Estimated by a model fitted to DFT

| crystal | theory | remark | work of separation [J/m²] |
|---|---|---|---|
| Pt3Sn(111) on NbN(001) (rock salt structure) | surrogate r2SCAN+rVV10 | this method has passed no lab check, and failed one on pairs that react | 2.41 |
| CuS(0001) on CaO2H2(0001) | surrogate r2SCAN+rVV10 | this method failed a lab check: work of separation | 0.45 |
| BaMoO4(001) on ZnIn2Se4(100) | surrogate r2SCAN+rVV10 | - | 0.24 |
| Pm-3m ScRh3(100) on P42/mnm CoGa3(001) | surrogate r2SCAN+rVV10 | - | 4.89 |
| V3Ge(111) on CaF2(111) | surrogate r2SCAN+rVV10 | this method failed a lab check: work of separation | 1.52 |
| NiF2(100) on Na2PtO2(010) | surrogate r2SCAN+rVV10 | - | 1.11 |
| P6/mmm ThNi2(0001) on Pnma Nb2C(011) | surrogate r2SCAN+rVV10 | - | 3.98 |
| Ti5Al2C3(0001) on BaNiF6(11-20) | surrogate r2SCAN+rVV10 | this method failed a lab check: work of separation | 5.94 |
| Pm-3n W(100) on R-3c AlF3(01-12) | surrogate r2SCAN+rVV10 | this method failed a lab check: work of separation | 0.91 |
| Ta2Ni(110) on GeS(100) | surrogate r2SCAN+rVV10 | this method failed a lab check: work of separation | 3.28 |
| Ta2B(001) on PtAs2(100) | surrogate r2SCAN+rVV10 | this method failed a lab check: work of separation | 3.9 |
| K3Sb(10-10) on LiAlGe(110) | surrogate r2SCAN+rVV10 | - | 0.42 |
| Ce(001) on VB(101) (CrB structure) | surrogate r2SCAN+rVV10 | this method has passed no lab check, and failed one on pairs that react | 3.46 |
| Ti8Se3(20-1) on Mo2C(010) | surrogate r2SCAN+rVV10 | - | 5.18 |
| Sm(0001) on Si2N2O(100) | surrogate r2SCAN+rVV10 | this method failed a lab check: work of separation | 3.35 |
| CsBr(110) on BaBiO3(10-1) | surrogate r2SCAN+rVV10 | - | 0.57 |